Neural-network predictions for materials that may not exist (not calculations)

Hf3Co on amorphous HfO2 with 4.5 O/nm² between them
functional: ML-DFT (r2SCAN)
remark: a learned potential made the glass
unrelaxed W_sep: 3.76 J/m2

HfFe deposited on a-HfSiO4, with 2 O/nm² at the interface
functional: ML-DFT (r2SCAN)
remark: a learned potential made the glass
unrelaxed W_sep: 2.57 J/m2

Os3Hf deposited on a-HfSiO4
functional: ML-DFT (r2SCAN)
remark: a learned potential made the glass
unrelaxed W_sep: 2.08 J/m2

Sr3Ru on amorphous HfO2
functional: ML-DFT (r2SCAN)
remark: a learned potential made the glass
unrelaxed W_sep: 2.49 J/m2